# Neural-network predictions for known or invented materials (not first-principles results)

Calculations on amorphous Si74Ta26 oxynitride with 22% N with ML-HSE06 hybrid DFT (remark: a learned potential made the glass) yield a predicted gap with tail states of 3.5 eV.
With ML-r2SCAN with hybrid band edges, we obtain for the 1L-WS<sub>2</sub>/amorphous GaLuO<sub>3</sub> interface (remark: a learned potential made the glass; this method failed a lab check) an electron barrier of 1.4 eV.